Neural-network predictions for materials that may not exist:

With ML-r²SCAN, we obtain for Zr2W3Cu4 in Pnma a formation energy of 0.0 eV per atom.